Surrogate-model predictions for materials that may not exist

crystalline Pd₃Zr/a-HfO₂ stack, with 2 interfacial O atoms per nm²
functional: ML-DFT-r2SCAN
remark: a learned potential made the glass; this method failed a lab check
eWF: 4.29 eV

CaSiN2 (I-42d)
functional: ML-DFT-HSE06
ε_inf: 4.43

Ba3Bi2O6 (I4/mmm), neutral O vacancy, O-rich
functional: ML-DFT-r2SCAN
formation energy: 3.02 eV

orthorhombic HoCr₂B₆ (Immm)
functional: ML-DFT-r2SCAN
bulk modulus: 225 GPa

trigonal Ca₁₆Ga₄Ir₉Pt₃ (P3̄m1)
functional: ML-DFT-r2SCAN
ωp: 2.33 eV

rhombohedral LaO(PO₃) (R32)
functional: ML-DFT-r2SCAN
formation energy per atom: -3.24 eV atom⁻¹

monoclinic ordered Mg₀.₇₅Zn₀.₂₅O (Cm), Al_Zn
functional: ML-DFT-HSE06
remark: further charges may be stable
(+/0) thermodynamic transition level above the valence band edge: 4.26 eV

I41md NbAs(001) on P4/nmm AgLaOS(102)
functional: ML-r²SCAN+rVV10 with HSE06 band edges
remark: this method failed a lab check
φBn: 0.39 eV

rhombohedral Ba₂NiB₆O₁₂ (R3̄)
functional: ML-r²SCAN+U
conduction-band effective mass: 23.3 m₀

La2Ni2Ag3GeRu2 (P-1)
functional: ML-DFT-r2SCAN
remark: without LO-TO splitting
ω_max(Γ): 280 cm⁻¹

Hg0.1875Zn0.3125Cd0.5S/GaAs0.625P0.375 on AlAs(110)
functional: ML-HSE06+SOC
remark: this method failed a lab check
ΔEc (GaAs₀.₆₂₅P₀.₃₇₅ relative to Hg₀.₁₈₇₅Zn₀.₃₁₂₅Cd₀.₅S): 0.65 eV

monoclinic Tl₂MnHf₂S₆ (C2/m)
functional: ML-r²SCAN+rVV10
hole effective mass: 1.65 m₀

Cs2SnAs2 (Ibam), neutral Cs vacancy, Cs-rich
functional: ML-DFT-r2SCAN
formation energy: 2.32 eV

amorphous Ta84Ge16 oxide
functional: ML-r²SCAN with HSE06's shift
remark: a learned potential made the glass; this method failed a lab check
predicted optical gap E_opt from Tauc extrapolation: 4.76 eV

cubic PdCr₃ (Pm3̄m)
functional: ML-DFT-r2SCAN
ωp: 3.58 eV

ErAs/ZnS (110)
functional: ML-DFT-r2SCAN
interface energy: -0.36 J/m²

ilmenite-structured ZnTiO₃ (0001)–Cu (001) interface
functional: ML-r²SCAN+rVV10 with HSE06 band edges
φBn: 1.83 eV

RhTe₂/monolayer α-In₂Se₃ (octahedral In down)
functional: ML-r²SCAN+rVV10
work of separation without relaxation: 0.33 J/m²

GaAs0.75P0.25/ZnSe0.5Te0.5 on GaSb(001)
functional: ML-HSE06+SOC
remark: this method failed a lab check
ΔEv (GaAs₀.₇₅P₀.₂₅ relative to ZnSe₀.₅Te₀.₅): 0.53 eV

amorphous Si43P24Cu20Al13 oxide
functional: ML-r²SCAN+rVV10
remark: a learned potential made the glass
mass density: 2.73 g/cm^3

C₄₉-TiSi₂/Ga₂AsP (110)
functional: ML-DFT-r2SCAN
interface energy: 1.02 J/m²

Ta₂₀.₄Hf₇.₅Zr₂.₁O₇₀.₁ glass
functional: ML-r²SCAN+rVV10
remark: a learned potential made the glass
formation energy per atom: -3.22 eV atom⁻¹

orthorhombic RbKO (Pnma), at 300 kelvin
functional: ML-r²SCAN+rVV10
κ_lat without phonon-isotope scattering: 1.23 W/mK

2L-Se (group 64)
functional: ML-r²SCAN+rVV10
remark: this method failed a lab check
interfacial work of separation: 0.298 J/m²

Si0.0625Ge0.84375Ga0.09375/Si on Si0.75Ge0.25(001)
functional: ML-HSE06+SOC
remark: this method failed a lab check
ΔEc (Si relative to Si₀.₀₆₂₅Ge₀.₈₄₃₇₅Ga₀.₀₉₃₇₅): -0.51 eV

rhombohedral Sn₅Zr₃Ti₂O₁₅ (R3m)
functional: ML-DFT-HSE06
ε_inf: 5.32

orthorhombic TiCo₆Ga₅ (Cmmm)
functional: ML-DFT-r2SCAN
shear modulus: 95 GPa

orthorhombic KSn₄O₁₀ (Pnma)
functional: ML-r²SCAN+U
shear modulus: 39.6 GPa

K2GeSn (Cmcm), K migration by the interstitial mechanism, charge: 1, path: the easiest
functional: ML-HSE06 on a learned potential's paths
migration barrier: 0.12 eV

orthorhombic Sc₂BiSbS₇ (Cmcm)
functional: ML-r²SCAN+rVV10
shear modulus: 26.8 GPa

FeB-structured HfSi (111)–Pt (001) interface
functional: ML-r²SCAN+rVV10
remark: this method failed a lab check
ideal work of separation (W_sep): 5.07 J/m²

tetragonal AgZn₂GaS₄ (I4̄2m), (102) surface, from the bulk band edges
functional: ML-r²SCAN+rVV10
ionization energy: 6.12 eV